| Crystal | Method | Result |
|---|---|---|
| MnAl (001) [P4/mmm] grown on ZrTe$_3$ (001) [P2$_1$/m] | ML-r2SCAN+rVV10 | contact potential difference Φ(MnAl) − Φ(ZrTe$_3$) -1.0 eV |
| Ni$_3$N (0001) [P6$_3$22] grown on Hf$_5$Si$_3$ (10$\bar{1}$0) [P6$_3$/mcm] | ML-r2SCAN+rVV10 | contact potential difference Φ(Ni$_3$N) − Φ(Hf$_5$Si$_3$) 1.5 eV |
| Ta (110) [Im$\bar{3}$m] grown on CuS$_2$ (100) [Pa$\bar{3}$] | ML-r2SCAN+rVV10 | contact potential difference Φ(Ta) − Φ(CuS$_2$) -0.4 eV |
| CoSi (100) [P2$_1$3] grown on Au (111) [Fm$\bar{3}$m] | ML-r2SCAN+rVV10 | contact potential difference Φ(CoSi) − Φ(Au) -0.6 eV |
| Sr (0001) [P6$_3$/mmc] grown on YPt$_2$ (100) [Fd$\bar{3}$m], lattice match 2 | ML-r2SCAN+rVV10 | contact potential difference Φ(Sr) − Φ(YPt$_2$) -1.6 eV |
| V$_3$B$_2$ (201) [P4/mbm] grown on Ti$_4$O$_5$ (101) [I4/m] | ML-r2SCAN+rVV10 | contact potential difference Φ(V$_3$B$_2$) − Φ(Ti$_4$O$_5$) 1.3 eV |
| HfTe$_3$ (001) [P2$_1$/m] grown on Al (100) [Fm$\bar{3}$m] | ML-r2SCAN+rVV10 | contact potential difference Φ(HfTe$_3$) − Φ(Al) 0.6 eV |
| Pt (111) [Fm$\bar{3}$m] grown on Li (111) [Im$\bar{3}$m] | ML-r2SCAN+rVV10 | contact potential difference Φ(Pt) − Φ(Li) 2.9 eV |
| Pb (100) [Fm$\bar{3}$m] grown on NdTe (100) [Fm$\bar{3}$m] | ML-r2SCAN+rVV10 | contact potential difference Φ(Pb) − Φ(NdTe) 0.8 eV |
| TiB$_2$ (0001) [P6/mmm] grown on Co$_2$Al$_9$ (001) [P2$_1$/c] | ML-r2SCAN+rVV10 | contact potential difference Φ(TiB$_2$) − Φ(Co$_2$Al$_9$) 1.3 eV |
| TaO$_2$ (110) [P4$_2$/mnm] grown on Cu$_2$GeTe$_3$ (010) [Imm2], lattice match 3 | ML-r2SCAN+rVV10 | contact potential difference Φ(TaO$_2$) − Φ(Cu$_2$GeTe$_3$) -0.6 eV |
| ZrGe (001) [Pnma] grown on Ag (110) [Fm$\bar{3}$m], lattice match 4 | ML-r2SCAN+rVV10 | contact potential difference Φ(ZrGe) − Φ(Ag) -0.4 eV |
| Ti$_2$O$_3$ (0001) [R$\bar{3}$c] grown on W (100) [Im$\bar{3}$m] | ML-r2SCAN+rVV10 | contact potential difference Φ(Ti$_2$O$_3$) − Φ(W) -0.7 eV |
| Pt (100) [Fm$\bar{3}$m] grown on TaC (100) [Fm$\bar{3}$m], lattice match 2 | ML-r2SCAN+rVV10 | contact potential difference Φ(Pt) − Φ(TaC) 2.2 eV |
| Li (110) [Im$\bar{3}$m] grown on IrO$_2$ (100) [P4$_2$/mnm] | ML-r2SCAN+rVV10 | contact potential difference Φ(Li) − Φ(IrO$_2$) -2.9 eV |
| P6/mmm MgB2(0001) on Pm-3m PrMg(110) | ML-r2SCAN+rVV10 | contact potential difference Φ(MgB$_2$) − Φ(PrMg) 2.7 eV |